According to ML-r2SCAN+rVV10, La₀.₆₉Ti₀.₃₁O₁.₆₆ glass (remark: a learned potential made the glass) has a mass density (ρ) of 5.69 g/cc. At the ML-r2SCAN with HSE06 band edges level, interstitial O in C10H14CuO4 (P21/c) (in the growth that favours it most) (remark: further charges may be stable) shows a defect formation energy with E_F halfway between the VBM and CBM of 1.96 eV. At the ML-DFT-r2SCAN level, MnOs₉Re₁₂Ti₁₂ (Immm) shows a formation energy from the elements of -0.51 eV/atom. At the ML-DFT-r2SCAN level, Al₂MgP₄Si (I4̄2m) (300 K) shows an isotopically pure lattice thermal conductivity of 41 W m-1 K-1. According to ML-r2SCAN+U, FeO₆PbRe (P3̄1c) has a conduction-band effective mass of 1.76 m₀. According to ML-DFT-PBEsol, C₁₄Co₃LuMn₄₄ (Amm2) has a ρ(300 K) of 196 μΩ cm. At the ML-HSE06+SOC level, the In₀.₂₅Al₀.₁₂₅Ga₀.₆₂₅N/Al₀.₃₁₂₅Ga₀.₆₈₇₅N heterojunction, pseudomorphic on SbN(0001) (remark: this method failed a lab check) shows a band offset CBM(second layer) − CBM(first layer) of 0.67 eV. According to ML-DFT-r2SCAN, a neutral N vacancy in NaBa2TcN4 (P21) (N-rich) has a ΔE_f of 2.23 eV. At the ML-DFT-r2SCAN level, SnW2O8 (P2/c) shows a m_h* of 4.2 m₀. According to ML-DFT-r2SCAN, CaF₆Ge (C2/m) has a predicted energy gap of 7.24 eV. At the ML-DFT-r2SCAN level, the (121) face of Al₂CrS₄ (I4̄) shows a γ_surf of 0.56 J m⁻². According to ML-r2SCAN+rVV10, amorphous Ag52Sb24Se20S4 (remark: a learned potential made the glass) has an elastic modulus (E) of 38.9 GPa. At the ML-r2SCAN+rVV10 with HSE06 band edges level, the point defect Znᵢ in BaSb₂Zn₂ (P3̄m1) (remark: further charges may be stable) shows a (+/0) level relative to the valence band maximum of 0.20 eV. According to ML-DFT-r2SCAN, AsLi₃O₆Sr₂ (C2/m) has a conduction-band effective mass of 0.55 m₀. According to ML-DFT-r2SCAN, a dilute Ba solute in hafnium (P6₃/mmc) has a solution energy E_sol (elemental solute reference) of 3.07 eV. At the ML-DFT-r2SCAN level, Cd₃GaMo₄Te₈ (Cm) shows a formation energy from the elements of -0.27 eV/atom. At the ML-r2SCAN+rVV10 with HSE06 band edges level, ML PdSe₂ contacted by VS₂ (remark: this method failed a lab check) shows a barrier height Φ_Bn of 1.64 eV. At the ML-DFT-r2SCAN level, amorphous Al56S29Se15 (remark: a learned potential made the glass) shows a static dielectric constant ε_0 of 10.0. According to ML-DFT-r2SCAN, Sr and V on each other's sites in Sr₂V (Immm) (charge: 0) has a close anti-site pair energy of 1.69 eV. At the ML-DFT-r2SCAN level, a film of Ta₃B₄ on Ge (110) shows a specific interface energy γ_i of 1.61 J m⁻². At the ML-G0W0 with spin-orbit coupling level, BLiO₅Te (Cc) shows a predicted energy gap of 5.06 eV. According to an ML model of the study of adsorption in HSE06 (starting from r2SCAN's structures), the (0001) face of cerium(III) oxide (P3̄m1) has a HSE06-calculated fluorine adsorption energy ΔE_F of -1.59 eV. According to ML-r2SCAN on a learned potential's paths, interstitial O diffusion in NiO₂Sr (P4/mmm) (path: the easiest) has a migration energy ΔE_m of 1.37 eV. At the ML-DFT-HSE06 level, the point defect Cd(As) in As₂BaCd₂ (P3̄m1) (remark: further charges may be stable) shows a (+/0) level relative to the valence band maximum of 0.69 eV. According to ML-DFT-r2SCAN, the (110) surface of LiAlB14 (Imma) has an ionization potential (IP) of 4.25 eV. According to ML-r2SCAN with HSE06 band edges, a film of TiRe on InP (110) (remark: this method failed a lab check) has a barrier height Φ_Bn of 0.27 eV. At the ML-DFT-r2SCAN level, H₉La₃NbO₂₄V₂Y₆ (P1̄) shows an ε_inf of 4.03. At the ML-r2SCAN+D3 level, amorphous Sb36S64 (remark: a learned potential made the glass) shows an energy of formation per atom of -0.20 eV/atom. At the ML-DFT-r2SCAN level, Lu₀.₅₈Ba₀.₄₂O₁.₂₉ glass (remark: a learned potential made the glass) shows a static dielectric constant ε_0 of 15.1. At the ML-r2SCAN+rVV10 level, AlBiSb₂Sr₆ (P6̄) shows a m_h* of 1.38 m₀. At the ML-DFT-r2SCAN level, the (112) surface of Fe7Au (P4/mmm) shows a workfunction of 4.69 eV. At the ML-r2SCAN+rVV10 level, Cu and P on each other's sites in CuGa₃P₂Se₂ (Fmm2) (charge: 0) shows a close anti-site pair energy of 2.08 eV.